# Learned estimates of DFT results for materials that may not exist (not simulated directly)

R-3m LaCuO2(01-12) on Fm-3m Xe(100) by ML-r²SCAN+rVV10 with HSE06 band edges => valence band offset ΔEv (positive if lower in Xe) 3.0 eV
HgCdZnS3HBr (P3m1) by ML-HSE06+D3 => estimated band gap 2.1 eV
Na2ReO4 (sodium rhenium oxide) (I4/mmm) by ML-DFT-r2SCAN => shear modulus G 57 GPa
Sr2Hf5O12 (P2/c) by ML-DFT-r2SCAN => static k value 15
YIr2Al9 (I41/amd) by ML-DFT-r2SCAN => formation energy per atom -0.6 eV/atom
ordered Ba0.4Sr0.6Ni6Au2 (P4/mmm) by ML-DFT-r2SCAN => estimated band gap 0.0 eV
tetrafluorogermane (I41/amd), (100) surface, from the bulk band edges by ML-DFT-r2SCAN => ionisation energy 11.2 eV
Sc6Re3Ni3P2 (scandium rhenium nickel phosphide) (P21/m) by ML-r²SCAN, quasi-harmonic to first order => mean linear thermal expansion coefficient at room temperature from r2SCAN 9 ppm/°C
NbRh2Au (P4/mmm), (101) surface by ML-DFT-r2SCAN => workfunction 4.6 eV
MgRuAl2 (Fm-3m) by ML-DFT-r2SCAN => shear modulus G 49 GPa
RbScTiO4 (rubidium scandium titanium oxide) (P-1), (100) surface by ML-DFT-r2SCAN => ionisation energy 4.6 eV
Cs2KP (cesium potassium phosphide) (P63/mmc) by ML-DFT-HSE06 => estimated band gap 0.7 eV